At the ML-r2SCAN+rVV10 level, triclinic Sr2AlIn3S8 (strontium aluminum indium sulfide) [P-1] shows an electron band mass of 0.4 m0.
According to ML-r2SCAN+rVV10, β-SiB3(110) on a TiO2(110) (P42/mnm) substrate (remark: this method failed a lab check) has a work of separation of 1.8 J m-2.
At the ML-DFT-r2SCAN level, triclinic Ti-Co-W-In compound Ti5Co8W2In5 [P1] shows a compression modulus of 153 GPa.
According to ML-DFT-r2SCAN, MgB2Ru2O6F5 [P21] has an estimated energy band gap of 0.3 eV.
At the ML-r2SCAN+rVV10 with HSE06 band edges level, orthorhombic GeS(100) on orthorhombic ScAlN2(110) [wurtzite (10-10)] shows a valence band offset (GeS relative to ScAlN2) of 1.6 eV.
According to ML-DFT-r2SCAN, monoclinic Y6Lu2O11 (yttrium lutetium oxide) [Pm] has a ΔEf of -3.7 eV/atom.
According to ML-DFT-r2SCAN, rhombohedral NbSF9 [R3] has a r2SCAN high-frequency relative permittivity of 2.2.
According to ML-r2SCAN+U, monoclinic V3(O2)F13 [C2] (remark: without LO-TO splitting) has a highest Γ-point phonon frequency of 1252 1/cm.
According to ML-r2SCAN+rVV10 with HSE06 band edges, the interface between Os(0001) and YAlO3(001) has an electron barrier height of 3.7 eV.
At the ML-r2SCAN+rVV10 level, Al0.8Zr0.1Si0.1O1.42N0.12 glass (remark: a learned potential made the glass) shows an E_form of -3.1 eV/atom.
According to ML-DFT-r2SCAN, trigonal Sc3B5Sb [P-3m1] has a compression modulus of 137 GPa.
At the ML-DFT-r2SCAN level, monoclinic Na2Cu2Sn3S8 (sodium copper tin sulfide) [C2/m] shows a ΔEf of -0.7 eV/atom.
According to ML-DFT-r2SCAN, a neutral N vacancy in Hf2V4Be3N3 [C2/c] (N-rich) has a formation energy E_f of 3.8 eV.
According to ML-r2SCAN+rVV10 with HSE06 band edges, tetragonal CuBSe2(101) on cubic SrS(100) has a valence band offset (CuBSe2 relative to SrS) of 1.3 eV.
At the ML-DFT-r2SCAN level, the (100) surface of orthorhombic Ge2S3 [Pnma] shows an IP of 5.5 eV.
According to ML-r2SCAN+rVV10, Si0.38C0.11N0.27H0.24 glass (2.368 g/cm3) (remark: a learned potential made the glass) has an E_form of -0.5 eV/atom.